Surrogate-model predictions

Q: What does ML-predicted HSE give for an interstitial Co atom adjacent to La replacing Hf in monoclinic HfO₂ in P2₁/c, no. 14?
A: The binding energy (positive if they attract) (between neutral defects) is 3.87 eV.

Q: What does ML-estimated r²SCAN give for P interstitial migration in 3C-CSi in F4̄3m, no. 216 (charge state -1)?
A: The migration barrier is 1.55 eV.